Q: What does ML-HSE06 with spin-orbit coupling where it matters, averaged at 300 K give for rhombohedral Pb<sub>2</sub>HfThO<sub>6</sub> (space group R3, No. 146) (carriers: holes)?
A: The average effective mass of holes with the HSE06 hybrid functional is 1.4 m_0.